Values estimated by a neural network for known or invented materials

KTaO₃/Ba₀.₅Sr₀.₅Sn₀.₇₅Ge₀.₂₅O₃ interface, pseudomorphic on Sr₀.₅Pb₀.₅HfO₃(001) by an ML model of a dielectric-dependent hybrid + SOC (remark: this method failed a lab check) → CBO (second layer − the first layer) -0.87 eV
amorphous Ga29Sb8Se63 by an ML model of a learned potential → mass density 4.73 g/cm³
amorphous Bi42Ta32Hf26 oxide by ML-r2SCAN+rVV10 (remark: a learned potential made the glass) → Young modulus 79 GPa
R-3m KLuS2(10-14) on Fd-3m Si(111) by ML-r2SCAN+rVV10 with HSE06 band edges → VBO (film − the substrate) -2.02 eV
MgCoTeO₅ (C2/c) by ML-r2SCAN+U and HSE06 → static k value 9.6
amorphous SiO₂/HfO₂ with a mixed-oxide dipole layer (75% P, 25% Mg) by ML-r²SCAN (remark: a learned potential made the glass; this method failed a lab check; the HfO2 is largely crystalline) → ΔV_th -0.414 V
(1 0 1) ErSF surface (P4/nmm), from the bulk band edges by ML-HSE06 (remark: 4f levels left out) → ionisation energy 6.99 eV
amorphous Al42Si35Hf23 oxide by ML-r2SCAN with HSE06's shift (remark: a learned potential made the glass; this method failed a lab check) → estimated Tauc gap 6.08 eV
amorphous Al₀.₆Mg₀.₄O₀.₉₅N₀.₂₄/4H-SiC interface by ML-r2SCAN with hybrid band edges (remark: a learned potential made the glass; this method failed a lab check) → conduction band offset (insulator minus the semiconductor) 0.33 eV
Mn₃V₆Fe₂NiO₂₄ (P2₁) by ML-r2SCAN+U → CBM effective mass 8.7 m_e
Ac₄N₇ (P3) by ML-r²SCAN (remark: without LO-TO splitting) → highest Γ-point phonon frequency 1554 cm-1
Fd-3m MgRh2O4(110) on Fd-3m C(110) by ML-r2SCAN+rVV10 with HSE06 band edges → VBO (film − the substrate) 0.16 eV